Q: What does ML-r2SCAN+rVV10 with HSE06 band edges give for Pnnm FeP2(010) on top of P63mc InN(10-10)?
A: The valence offset (film less substrate) is 0.35 eV.

Q: What does ML-r2SCAN+rVV10 with HSE06 band edges give for I4/mmm Sr2TiO4(001) on Pm-3m BaSnO3(100)?
A: The valence offset (film less substrate) is 0.22 eV.

Task: estimate the ML-r2SCAN+rVV10 with HSE06 band edges result for P63mc CdSe(11-20) on top of Pnma YAlO3(100), coincidence cell 2.
Answer: valence offset (film less substrate) 2.29 eV

Q: What does ML-r2SCAN+rVV10 with HSE06 band edges give for P4/nmm Ba2OTe(001) on Pm-3m ScF3(110)?
A: The valence offset (film less substrate) is 6.17 eV.

Q: What does ML-r2SCAN+rVV10 with HSE06 band edges give for F-43m ZnSe(110) on Fm-3m KF(100)?
A: The valence offset (film less substrate) is 3.14 eV.

Task: estimate the ML-r2SCAN+rVV10 with HSE06 band edges result for I-42d CuInS2(101) on top of Aea2 Si2CN4(100), coincidence cell 2.
Answer: valence offset (film less substrate) 1.57 eV

Q: What does ML-r2SCAN+rVV10 with HSE06 band edges give for P63/mmc MgMoN2(0001) on top of F-43m BP(111)A, coincidence cell 2?
A: The valence offset (film less substrate) is 0.98 eV.

Task: estimate the ML-r2SCAN+rVV10 with HSE06 band edges result for Pbam Bi2Al4O9(001) on top of P21/c La2Si2O7(011).
Answer: valence offset (film less substrate) 0.37 eV